# Estimates from a network trained on simulations for known or invented materials (not first-principles results)

β-Al0.75In0.5Ga0.75O3/β-AlGaO3, coherently strained to (010)-oriented β-Ga2O3
functional: an ML model of a dielectric-dependent hybrid with spin–orbit coupling
remark: this method failed a lab check
electron barrier from the first layer into the second: 1.14 eV

KTaO3/SrZrO3, coherently strained to (001)-oriented SrSnO3
functional: an ML model of a dielectric-dependent hybrid with spin–orbit coupling
remark: this method failed a lab check
electron barrier from the first layer into the second: 1.87 eV